Estimated by a model fitted to DFT

With surrogate r2SCAN+rVV10, we obtain for CaS(100) (Fm3̄m) on Sr₃V₂O₈(0001) (R3̄m) a work of interfacial separation of 0.6 J/m². With surrogate r2SCAN+rVV10, we obtain for Mo₅Ge₃(110) (I4/mcm) on LiPd(101̄0) (P6̄m2) a work of interfacial separation of 3.2 J/m². With surrogate r2SCAN+rVV10, we obtain for ScAl₃(110) (Pm3̄m) on NiSb(101̄1) (P6₃/mmc) a work of interfacial separation of 3 J/m². With surrogate r2SCAN+rVV10, we obtain for Cmcm CaAg(010) on P6422 TaSi2(10-10) a work of interfacial separation of 2.1 J/m². With surrogate r2SCAN+rVV10, we obtain for F-43m NbRuSb(110) on F-43m BP(110) a work of interfacial separation of 2.6 J/m². Calculations on Pd₂Ge(112̄1) (P6̄2m) on HgCdO₂(010) (C2/m) with surrogate r2SCAN+rVV10 (remark: this method failed a lab check: work of separation) yield a work of interfacial separation of 1.4 J/m². With surrogate r2SCAN+rVV10, we obtain for Co(101̄1) (P6₃/mmc) on RuB₂(110) (Pmmn) a work of interfacial separation of 4.3 J/m². With surrogate r2SCAN+rVV10, we obtain for MoGe₂(001) (Pnma) on Nb₃Te₄(101̄0) (P6₃/m) a work of interfacial separation of 1.6 J/m². Calculations on W(110)/MoO₂(1̄01) with surrogate r2SCAN+rVV10 (remark: this method has passed no lab check, and failed one on pairs that react) yield a work of separation (WoS) of 3.2 J/m². Calculations on Rh₂P(111) (Fm3̄m) on BiPO₄(0001) (P3₁21) with surrogate r2SCAN+rVV10 (remark: this method failed a lab check: work of separation) yield a work of interfacial separation of 0.9 J/m². Calculations on Gd₂BiO₂(101) (I4/mmm) on PbI₂(0001) (P6₃mc) [4H polytype] with surrogate r2SCAN+rVV10 (remark: this method failed a lab check: work of separation) yield a work of interfacial separation of 0.3 J/m². Calculations on C2/m NbSb2(20-1) on P-62m NaO(10-10) with surrogate r2SCAN+rVV10 (remark: this method failed a lab check: work of separation) yield a work of interfacial separation of 1 J/m². With surrogate r2SCAN+rVV10, we obtain for Fddd TiSi2(001) on P4/mmm Ca3BN3(110) (remark: this method failed a lab check: work of separation) a work of interfacial separation of 2 J/m². With surrogate r2SCAN+rVV10, we obtain for BeO(112̄0) (P6₃mc) on Ca₄P₂O(001) (I4/mmm) a work of interfacial separation of 0.7 J/m². With surrogate r2SCAN+rVV10, we obtain for Ta₂GaC(0001) (P6₃/mmc) on NbRh₃(100) (Pm3̄m) a work of interfacial separation of 6.1 J/m². Calculations on Pd₅B₂(100) (C2/c) on Ta₅Si₃(101) (I4/mcm) with surrogate r2SCAN+rVV10 yield a work of interfacial separation of 4.3 J/m².